Throughout this document, values are a machine-learned model's estimates of what the named functional would produce, not calculations or measurements. Some random noise has been added.

Within ML-r2SCAN+rVV10, the work of separation after relaxation for Cr(110) bonded to Pb-ended PbTiO3(100) (tetragonal perovskite structure) with 12.2 atoms/nm² of B in between (remark: this method failed a lab check: a work of adhesion's change between two substrates) comes to 1.3 J/m2.
Next is Rh(001) on Ga2O3(100) (β-gallia structure) with N at a dose of 7.1e14 cm^-2 where the two meet (remark: not checked against measurements), where ML-r2SCAN meta-GGA puts the work of separation at 0.31 J/m2.
For the complex formed by a substitutional Br dopant and a substitutional Br dopant (Br_Si–Br_Si) in diamond cubic elemental silicon (No. 227), the complex binding energy (neutral pair from neutral constituents, isolated defects minus complex) at the ML-HSE06 hybrid DFT level of theory is 2.5 eV.
The entry for NbB(010) (CrB structure) covered first with an amount of Cl equivalent to 0.42 ML and then with W(110) (remark: this method has passed no lab check, and failed one on pairs that react) records the ML-r2SCAN+rVV10 relaxed separation work (lower of the values for leaving the impurity on the film or on the substrate) as 0.55 J/m2.
With the ML-r2SCAN meta-GGA functional, the best-site segregation energy for the In-on-Si substitution at an interface site in the Sc3Si5 (AlB2 type with ordered vacancies)/Si(001) stack (remark: an idealized interface) works out to -1.6 eV.
The short answer is that the ML-r2SCAN meta-GGA bulk-to-interface transfer energy (dopant energy at the best interface site minus that in the semiconductor) for the Fe interstitial at the Si(111) face beneath a layer of AgZn (remark: an idealized interface) is about -1.30 eV.
In the ML-r2SCAN meta-GGA description of the Nb3Ge (A15)/Ge(111) interface with the Ni_i defect (remark: an idealized interface), the bulk-to-interface segregation energy is -1.9 eV.
Within the ML-r2SCAN+rVV10 approximation, the relaxed work of separation (cost per unit area of detaching the film, with the impurity on the more favourable face) for Pt3Sn(111) bonded to O-ended PdCoO2(0001) (delafossite structure) with O at an areal density of 9.0 nm^-2 in between (remark: this method has passed no lab check, and failed one on pairs that react) takes the value 1.18 J/m2.
Using ML-HSE06 hybrid DFT, we find that the vacancy-dopant cluster binding energy (amount by which the neutral cluster lies below all its isolated neutral parts) for a vacancy with two Ga and two Te on neighbouring lattice sites in diamond-cubic germanium is 6.0 eV.
The ML-r2SCAN+rVV10 prediction for the impurity-modified work of separation of TiN(001) on WSi2(001) (molybdenum disilicide structure) with O at 9.7 atoms per nm² where the two meet (remark: this method has passed no lab check, and failed one on pairs that react) is 1.9 J/m2.
What does ML-HSE06 hybrid DFT give for the E_b (positive if bound) for neutral pair from neutral constituents of Nb replacing Ga complexed with S replacing N in GaN (gallium mononitride)? -0.3 eV.
The ML-r2SCAN meta-GGA prediction for the segregation energy per atom (most stable interface position minus a position inside the semiconductor) of F at an interstitial site at the plane of contact between ZrGe and Ge(001) (remark: an idealized interface) is -1.6 eV.
The entry for one Ru atom in an interstitial position at the a-Ga0.7La0.3O1.5/Si(001) interface (remark: an idealized interface; a learned potential made the glass) records the ML-r2SCAN meta-GGA interfacial segregation energy as about -0.1 eV.
We report the ML-HSE06 hybrid DFT complex binding energy (neutral defects, > 0 is attractive) for interstitial Cr next to interstitial Cu in tetragonal SrTiO3 (I4/mcm) as 0.62 eV.
For a system consisting of the niobium-nitrogen pair (Nb_i–N_i) in diamond-cubic germanium, the ML-HSE06 hybrid DFT binding energy (positive if they attract) (between neutral defects) is 2.18 eV.
Note that the ML-r2SCAN+rVV10 relaxed work of separation (impurity left on the energetically preferred surface) for an overlayer of Ru(0001) on SrO(110) (rock salt structure) with an amount of B equivalent to 0.61 ML at the buried interface (remark: this method failed a lab check: a work of adhesion's change between two substrates) is 3.31 J/m2.
For the tungsten interstitial paired with silicon replacing sulfur in 2H-MoS₂, ML-HSE06 hybrid DFT gives the binding energy Eb (energy cost of separating the pair) for neutral pair from neutral constituents as about 2.47 eV.
